Approximate values from a learned model for real and hypothetical materials.

| crystal | space group | case | theory | remark | result |
|---|---|---|---|---|---|
| Pt(111)/single-layer MoTe2 junction | - | - | ML-r²SCAN+rVV10 | - | unrelaxed work of adhesion 1.41 J/m² |
| tetragonal Pd5AuP | P4/mmm | Au–Pd antisite pair, charge: 0 | ML-r²SCAN | - | energy required to interchange two atoms on nearby lattice sites 0.43 eV |
| orthorhombic Rh6CdIn5 | Cmmm | - | ML-r²SCAN, from the Fermi surface | - | average plasma frequency ω_p 4.49 eV |
| Mo3S4 on AlN(0001) | - | - | ML-r²SCAN with HSE06 band edges | this method failed a lab check | barrier height Φ_Bn 2.12 eV |